# Predictions of a model fitted to DFT for materials that may not exist

Al₃NaCsSbTe₄ (space group Pmm2) was studied in ML-optB86b-vdW, where its predicted energy band gap equals 0.9 eV.